Task: estimate the ML-DFT-r2SCAN result for La4RuPd (space group C2/c).
Answer: plasma frequency 2.17 eV

Task: estimate the ML-r2SCAN+rVV10 result for P63/mmc Ti2InN(0001) on Fm-3m Cu(100), fit 4 (remark: this method failed a lab check).
Answer: separation work 4.26 J m⁻²